Estimates, from a fitted model

# ML-estimated ionization potential [eV]; ML-estimated band gap [eV]; ML-estimated thermal conductivity [W/(m K)]; ML-estimated formation energy [eV atom⁻¹]; ML-estimated shear modulus [GPa]
Dy4TiS8: 6.19, 1.07, 0.96, -2.1, 39
AlCd2AgS4: 6.82, 2.56, 1.16, -0.8, 19
Zn1.3Sn0.7N2: 5.70, 1.40, 24.0, -0.14, 72
AlN1.92O0.08SeS2Cl5: 7.19, 2.95, 1.26, -0.50, 5.1
CGeH6I3N: 5.48, 1.59, 1.11, -0.28, 5.6
TeCl2: 6.64, 2.32, 1.22, -0.51, 8
BaCr6S10: 5.75, 1.00, 1.73, -1.1, 45
H6FeC4S6: 6.05, 2.55, 2.69, -0.05, 7.8
Li4Hg(NH2)6: 5.32, 3.42, 2.16, -0.33, 15
Li3SmBr6: 7.49, 4.98, 0.58, -2.0, 11
Li0.1Zn0.9Ge0.82Ga1.18N3: 6.41, 3.11, 15.8, -0.53, 100
Ba4Ga6O13: 6.76, 4.66, 3.28, -2.6, 33
Ag3Sb2I9: 6.04, 1.91, 0.281, -0.31, 7.3
MgH5CI3P2: 5.86, 2.75, 1.13, -0.36, 6.3
Sm6Si2O13: 6.77, 5.70, 2.08, -3.7, 63
TeSeN2Cl2O: 7.30, 2.65, 0.95, -0.22, 7.7
TiH6CCl3N: 6.96, 2.65, 1.55, -0.76, 7.0
Cs2ZnKC5O5N5: 6.71, 5.28, 1.15, -1.0, 9
Sm3Te2Hg3Br11: 6.77, 2.64, 0.411, -1.4, 10
Ag3ErS3: 5.77, 1.73, 0.51, -0.9, 21
SnCH5N2Cl3: 6.83, 3.42, 1.09, -0.49, 6.0
rhombohedral AgTiSN (R3m, #160): 5.72, 1.33, 1.90, -0.9, 39
EuH8C2S2ClN4: 5.77, 3.17, 1.60, -0.54, 10
CsZnC3S3N3: 7.10, 4.66, 1.44, -0.18, 7.0
S3Tl2: 5.15, 1.67, 0.74, -0.24, 10
Cu1.9Rb0.1SnS3: 5.46, 1.12, 1.72, -0.46, 25
CsH6N2SeCl3: 6.14, 3.32, 0.69, -0.61, 5.5